Estimated by a model fitted to DFT

Ca (111) on TaSi2 (10−11); estimated r²SCAN+rVV10 (remark: this method has passed no lab check, and failed one on pairs that react); work of separation: 2.1 J/m²
CuAu(101) on Y2SiO5(001) (X2 oxyorthosilicate structure); estimated r²SCAN+rVV10 (remark: this method failed a lab check: a work of adhesion's change between two substrates); work of separation: 0.9 J/m²
AlInN2 (100) [wurtzite (11-20)]/SrTiO3 (110) junction; estimated r²SCAN+rVV10; work of separation: 2.1 J/m²
YF3 (111)/P (010) junction; estimated r²SCAN+rVV10; work of separation: 0.3 J/m²
LiPb (11-20)/MoGe2 (101) junction; estimated r²SCAN+rVV10; work of separation: 1.6 J/m²
TiGe2 (010)/Mg2Ge (110) junction; estimated r²SCAN+rVV10 (remark: this method failed a lab check: work of separation); work of separation: 1.4 J/m²
PdGe (111)/RbDyO2 (10-11) junction; estimated r²SCAN+rVV10 (remark: this method failed a lab check: work of separation); work of separation: 1.3 J/m²
Ca4Sb2O (001)/Y3TaO7 (010) junction; estimated r²SCAN+rVV10; work of separation: 0.8 J/m²
Pna21 CdP2(100) on Pnma NaMgF3(010); estimated r²SCAN+rVV10; work of separation: 0.5 J/m²
Pm-3m RuAl(111) on Fddd TiGe2(010); estimated r²SCAN+rVV10; work of separation: 4.2 J/m²
Cu (111)/KBrO3 (11-20) junction; estimated r²SCAN+rVV10 (remark: this method failed a lab check: work of separation); work of separation: 0.7 J/m²
LaCu2 (10-10)/hexagonal YSi2 (10-11) junction; estimated r²SCAN+rVV10; work of separation: 2.4 J/m²
Ca (111)/WN (10-10) junction; estimated r²SCAN+rVV10; work of separation: 2.4 J/m²
CuAl (11-2)/TiO (20-1) junction; estimated r²SCAN+rVV10; work of separation: 2.1 J/m²
orthorhombic BiVO4 (010)/ZnPtF6 (01-12) junction; estimated r²SCAN+rVV10; work of separation: 0.8 J/m²
Ni3Ge (111)/CaMg2As2 (0001) junction; estimated r²SCAN+rVV10 (remark: this method failed a lab check: work of separation); work of separation: 1.5 J/m²